Machine-learning estimates, not calculations

At the surrogate HSE06 level, the W_Hf-V_O pair in HfO2 (Pca21) shows an energy released by the reaction W_Hf(0) + v_O(0) → W_Hf–v_O(0) of 0.81 eV.

At the ML-HSE06 level, the Bi_C substitutional defect and Be on the C sublattice on neighbouring sites in 4H-SiC (P63mc) shows a binding energy of the +1 complex of 1.7 eV.